Approximate values: calculated results with some random noise added.

Evaluating the ΔΦ_Bn for the B-for-Si substitution on the amorphous side of the Ti₀.₃₃(Si,Ge)0.67/Si₀.₅Ge₀.₅ junction (sample 3, site 10, local environment: 5 Ti, 2 Ge, 2 Si) with approximate HSE06+SOC gives about 0.05 eV.
The approximate HSE06+SOC ΔΦ_Bn for P for Ge in plane 3 (site 1, with 4 Ge as neighbours) at a contact of amorphous Ti0.50Ge0.50 on Ge, sample 1 is -0.55 eV.
Applied to an amorphous Ti₀.₅₀Si₀.₅₀ contact on Si (sample 3) with C in place of the Si atom at site 2 in the film (adjacent to 4 Ti and 4 Si), approximate r2SCAN (Ansatz, unrelaxed) gives the ΔΦ_Bn as -0.04 eV.
Using approximate r2SCAN (VASP, relaxed), we find that the ΔΦ_Bn for substitutional As on Ge site 2 (4 Ti, 1 Ge and 1 Si neighbors) in the amorphous Ti₀.₆₂(Si,Ge)0.38 contact film on Si₀.₅Ge₀.₅ (sample 2) is about -0.04 eV.
Our approximate r2SCAN (VASP, relaxed) estimate of the ΔΦ_Bn for P for Ge in plane 4 (site 3, with 1 Ge and 3 Si as neighbours) at a contact of amorphous Ti0.50(Si,Ge)0.50 on Si0.5Ge0.5, sample 6 is about -0.62 eV.
For substitutional Sb on Si site 1 of plane 4, with 4 Si nearest neighbors, in sample 2 of an amorphous Mo₀.₃₃Si₀.₆₇ contact to Si, the ΔΦ_Bn at the approximate r2SCAN (Ansatz, on VASP's structure, k points: 4, spin orbit: False) level of theory is about -0.73 eV.
Within approximate r2SCAN (Ansatz, on VASP's structure, k points: 4), the ΔΦ_Bn for an amorphous Ti₀.₅₀Si₀.₅₀ contact on Si (sample 1) with As in place of the Si atom at site 1 in the film (adjacent to 4 Ti and 1 Si) comes to -0.04 eV.
